formula & space group & case & method & remark & result \\
\hline
ZrPd3B2 & P6/mmm & - & ML-r²SCAN & - & electrical resistivity at 300 K 46 μΩ cm \\
orthorhombic RbCe$_2$S$_6$ & Immm, No. 71 & - & ML-r²SCAN+rVV10 & - & predicted band gap 0.0 eV \\
orthorhombic KAuNpS$_3$ & Cmcm, No. 63 & - & ML-r²SCAN+rVV10 & - & predicted band gap 0.9 eV \\
orthorhombic Ca$_2$NaSbO$_6$ & Fdd2, No. 43 & - & ML-r²SCAN & - & average electron effective mass 0.8 m_e \\
KLi6Ta4B16 & P6/mmm & - & ML-r²SCAN & - & Drude plasma frequency 3.6 eV \\
monoclinic Ge$_4$COS$_2$ & P2/m, No. 10 & - & ML-HSE & - & predicted band gap 0.1 eV \\
P63/mmc Zr2InN(0001) on P63/mmc SrIn2P2(0001) & - & - & ML-r²SCAN+rVV10 with HSE06 band edges & this method failed a lab check & n-SBH 0.9 eV \\
rhombohedral RbPO$_2$NH(31$\bar{4}$2) slab & R$\bar{3}$, No. 148 & - & ML-r²SCAN & - & VBM depth below vacuum 5.3 eV \\
tetragonal Ti$_4$PdZn(1 0 3) slab & P4/mmm, No. 123 & - & ML-r²SCAN & - & workfunction 4.2 eV \\
triclinic CaCo$_2$(P$_2$O$_7$)$_2$ & P1, No. 1 & - & ML-r²SCAN+U & - & predicted band gap 1.3 eV \\
rhombohedral Mg$_2$Ti(CN$_2$)N$_2$ & R$\bar{3}$m, No. 166 & - & ML-HSE & - & predicted band gap 2.0 eV \\
TiSe$_2$/1L-PdSe$_2$ junction & - & - & ML-r²SCAN+rVV10 & - & rigid work of separation 0.3 J/m² \\
MnZn4Si3S10 & P-421m & - & ML-r²SCAN and r²SCAN+rVV10 & - & high-frequency relative permittivity 5.3 \\
Rb3Sr2Ca2Bi3F20 & Cmm2 & (151) surface & ML-r²SCAN & - & surface energy γ 0.4 J/m² \\
monoclinic Ba$_2$CuCr$_2$F$_{14}$ & C2/c, No. 15 & - & ML-r²SCAN+U & - & formation energy from the elements -3.1 eV/atom \\
Ba$_{0.6}$Ti$_{0.4}$O$_{1.4}$–GaN interface & - & - & ML-r²SCAN with hybrid band edges & a learned potential made the glass; this method failed a lab check & CBO (Ba$_{0.6}$Ti$_{0.4}$O$_{1.4}$ relative to GaN) 1.8 eV \\